Learned estimates of DFT results for materials that may not exist.

Na2Ge(CN)4 (C222, No. 21) / ML-r²SCAN shifted to the HSE06 gap / birefringence at 589 nm 0.09
Hg(ClO3)I (Pnma) / ML-r²SCAN+rVV10 shifted to the HSE06 gap / onset of direct absorption at 1 per μm 4.4 eV